Surrogate-model predictions

3C-gallium phosphide, Zn replacing Ga next to F at an interstitial site / ML-predicted HSE (remark: shallow levels aren't counted) / (2-/0) level relative to the valence band maximum: 0.88 eV
α-gallium nitride, As replacing N next to K at an interstitial site / ML-predicted HSE (remark: shallow levels aren't counted) / (+/2+) level relative to the valence band maximum: 0.05 eV
HfO2 [Pca21], B on Hf's site next to Cu on Hf's site / ML-HSE (remark: shallow levels aren't counted) / (5-/4-) level relative to the valence band maximum: 5.78 eV
cubic indium(III) oxide, Ga replacing O next to Ti replacing In / ML-predicted HSE (remark: shallow levels aren't counted) / (4+/6+) level relative to the valence band maximum: 1.14 eV
monoclinic gallium(III) oxide, As replacing O next to Si replacing Ga / ML-estimated HSE (remark: shallow levels aren't counted) / (+/2+) level relative to the valence band maximum: 1.93 eV
molybdenite (molybdenum disulphide) [P63/mmc], Ag replacing Mo next to Re replacing Mo / surrogate HSE (remark: shallow levels aren't counted) / acceptor ionization energy (-/0): 0.46 eV
C [Fd-3m], interstitial H next to interstitial K / ML-estimated HSE (remark: shallow levels aren't counted) / (+/2+) level relative to the valence band maximum: 0.53 eV
β-silicon nitride [P63/m], Ti replacing Si next to Y replacing Si / estimated HSE (remark: shallow levels aren't counted) / (2-/-) level relative to the valence band maximum: 4.27 eV